Source of all values: a machine-learned model estimating the named method's output, not calculations or measurements. Some random noise has been added.

Note that the surrogate HSE06 pair binding energy (energy of the isolated neutral defects minus that of the neutral pair) for the 1NN complex of Te substituting for O with substitutional C on the O site in Hf0.5Zr0.5O2 in hafnia's polar orthorhombic form, with Hf and Zr in alternate (001) planes is 1.6 eV.
As for the In(101)/VN(001) (rock salt structure) stack with 5.2 F atoms per square nanometre between the layers (remark: not checked against measurements), the interfacial work of separation with surrogate r2SCAN comes out at 0.8 J/m2.
The interfacial work of separation obtained with surrogate r2SCAN+rVV10 for an overlayer of Sn(100) on Co-ended CoSi(111) (FeSi structure) with 4.5e14 atoms/cm² of Cl at the buried interface (remark: this method has passed no lab check, and failed one on pairs that react) is 1.2 J/m2.
According to surrogate HSE06, the pair binding energy (neutral charge states, negative if unbound) for the nearest-neighbour pair of the Co interstitial and one Co atom in an interstitial position in SiGe, ordered as zinc blende (the real alloy is random) equals 1.0 eV.
The table lists the surrogate r2SCAN segregation energy (best interface site versus semiconductor bulk, negative values favour pile-up) for In on a host lattice site at the plane of contact between PtGe and Si(001) (remark: an idealized interface) as -1.0 eV.
Estimated relaxed work of adhesion for the CuAu(101)/MoB(112) (α-MoB structure) stack with 9.1 atoms/nm² of Mg between the layers (remark: not checked against measurements) (surrogate r2SCAN): 1.95 J/m².
According to surrogate r2SCAN, the bulk-to-interface transfer energy (dopant energy at the best interface site minus that in the semiconductor) for F at an interstitial site in the interfacial region of Ti2AlC/SiGe(001) (remark: an idealized interface) equals -1.32 eV.
At the surrogate r2SCAN level, the segregation energy for interstitial Ta at the boundary between Si(001) and a film of NbAl3 (remark: an idealized interface) is -2.7 eV.
